# Predictions of a model fitted to DFT for real and hypothetical materials (not simulated directly)

| crystal | symmetry | case | theory | remark | result |
|---|---|---|---|---|---|
| K3Zn4InF12 | Im-3m | - | ML-r2SCAN+rVV10 | - | modulus of elasticity in shear 38 GPa |
| triclinic Ti₃MgLu₄O₁₂ | P1̄ | - | ML-r2SCAN+U and HSE06 | - | total (electronic + ionic) dielectric constant 21 |
| Mg2As2O7 | C2/m | - | ML-r2SCAN+U and HSE06 | - | total (electronic + ionic) dielectric constant 10 |
| FeNi(001)/AlN(112̄0) | - | - | ML-r2SCAN+rVV10 with HSE06 band edges | this method failed a lab check | n-SBH 2.7 eV |
| Mo(110) contact to 1L PdSe₂ | - | - | ML-r2SCAN+rVV10 with HSE06 band edges | this method failed a lab check | n-SBH 1.1 eV |
| triclinic OsO₂Cl₁₂ | P1̄ | - | ML-HSE06 | - | predicted bandgap energy 1.3 eV |
| rhombohedral U₃CdLi₄P₈ | R3̄m | - | ML-r2SCAN | - | predicted bandgap energy 0.3 eV |
| BaZnOS(110)/SnF₄(001) interface | - | - | ML-r2SCAN+rVV10 | this method failed a lab check | ideal work of separation 0.7 J/m² |
| LiAc3CdO6 | R3m | - | ML-r2SCAN | - | B0 97 GPa |
| tetragonal In₄Mn₃MgBa₂ | P4̄m2 | - | ML-r2SCAN | - | E_form -0.3 eV/atom |
| Sr₂Ta₂O₇(010)/La₂Si₂O₇(011) heterojunction | - | - | ML-r2SCAN+rVV10 with HSE06 band edges | - | valence band offset of Sr₂Ta₂O₇ with respect to La₂Si₂O₇ -0.9 eV |
| triclinic Sn₂Ba₃S₅ | P1̄ | - | ML-r2SCAN+rVV10 | - | predicted bandgap energy 1.8 eV |
| rhombohedral HfRa₄O₆ | R3̄c | - | ML-r2SCAN | - | electronic contribution to the dielectric constant 4.1 |
| tetragonal Ba₂GeSb₄S₁₀(201) slab | P4₂/mbc | - | ML-r2SCAN+rVV10 | - | ionization potential 5.2 eV |
| non-crystalline Si₀.₆₈Sc₀.₂₂Mg₀.₁O₁.₇₉ | - | - | ML-r2SCAN | a learned potential made the glass | formation energy per atom -3.1 eV/atom |
| monoclinic Zr₃Cu₂Au₂Se₈(001) slab | C2/m | from the bulk band edges | ML-r2SCAN+rVV10 | - | ionization potential 5.3 eV |